Estimates for ideal, clean interfaces

I-42d AgAlTe2(110) on R-3m Sr2NBr(10-14) by estimated r2SCAN+rVV10 -> W_sep 0.69 J m⁻²